Approximate values: calculated results with some random noise added.

Density functional theory with approximate DFT-HSE06 puts the segregation energy from bulk In<sub>0.25</sub>Ga<sub>0.75</sub>N for Mg replacing Ga or In at the interface of In<sub>0.25</sub>Ga<sub>0.75</sub>N grown on GaN(0001) (2.85×10¹⁴ per cm²) at about -0.07 eV.
For Ge replacing Ga or In at the interface of In<sub>0.5</sub>Ga<sub>0.5</sub>P grown on GaAs(001) (0.78×10¹⁴ per cm²), the segregation energy from bulk In<sub>0.5</sub>Ga<sub>0.5</sub>P at the approximate DFT-r2SCAN level of theory is about -0.15 eV.
The approximate DFT-r2SCAN prediction for the segregation energy from bulk Si<sub>0.5</sub>Ge<sub>0.5</sub> of Si<sub>0.5</sub>Ge<sub>0.5</sub> on (110) Si with C substitution for either Ge or Si at the interface (1.19×10¹⁴ per cm²) (remark: the alloy is an ordered stand-in) is about -0.2 eV.
Evaluating the segregation energy from bulk GaN for Sc replacing Ga or In at the interface of In<sub>0.25</sub>Ga<sub>0.75</sub>N grown on GaN(0001) (0.95×10¹⁴ per cm²) (remark: a nearly equal site gives another shift) with approximate DFT-r2SCAN gives about 0.0 eV.
Checked the approximate DFT-r2SCAN segregation energy from bulk Si<sub>0.5</sub>Ge<sub>0.5</sub> for Na as an interstitial at the interface of Si0.5Ge0.5 on Si(001) (1.69×10¹⁴ per cm²) (remark: the alloy is an ordered stand-in) and got about 0.05 eV.
For the segregation energy from bulk Al<sub>0.25</sub>Ga<sub>0.75</sub>N for Zn replacing Al or Ga at the interface of Al<sub>0.25</sub>Ga<sub>0.75</sub>N grown on GaN(0001) (2.85×10¹⁴ per cm²), the approximate DFT-r2SCAN value is -0.1 eV.
Property: segregation energy from bulk GaP; system: Li as an interstitial at the interface of GaP on Si(001) (0.84×10¹⁴ per cm²); approximate DFT-r2SCAN value: about -0.38 eV.
With approximate DFT-r2SCAN, the segregation energy from bulk Si<sub>0.75</sub>Ge<sub>0.25</sub> for Bi in place of Ge or Si at the interface of Si on Si0.75Ge0.25(001) (0.83×10¹⁴ per cm²) (remark: the alloy is an ordered stand-in) is about 0.1 eV.
Property: segregation energy from bulk GaAs; system: selenium occupying the arsenic site at the boundary between the Al<sub>0.25</sub>Ga<sub>0.75</sub>As layer and the underlying GaAs(001) (1.56×10¹⁴ per cm²); approximate DFT-r2SCAN value: about 0.03 eV.
The approximate DFT-r2SCAN data give the segregation energy from bulk Al<sub>0.25</sub>Ga<sub>0.75</sub>As for Te in place of As at the interface of Al0.25Ga0.75As on GaAs(001) (1.56×10¹⁴ per cm²) as about -0.09 eV.
For reference, the approximate DFT-r2SCAN E<sub>seg</sub> (from bulk Ge) for Sn_Ge or Sn_Si at the Si<sub>0.5</sub>Ge<sub>0.5</sub>/Ge(001) heterointerface (1.55×10¹⁴ per cm²) (remark: the alloy is an ordered stand-in) is about -0.03 eV.
With exchange and correlation described by approximate DFT-r2SCAN, the E<sub>seg</sub> (from bulk Si) for the GaP/Si(001) heterojunction with Bi replacing an interfacial Si atom (0.84×10¹⁴ per cm²) is 0.0 eV.
Result for the Si-on-Si<sub>0.75</sub>Ge<sub>0.25</sub>(001) heterojunction with Be incorporated on an interfacial Ge or Si lattice site (1.66×10¹⁴ per cm²) (remark: the alloy is an ordered stand-in), approximate DFT-HSE06 level, segregation energy from bulk Si<sub>0.75</sub>Ge<sub>0.25</sub>: about 0.1 eV.
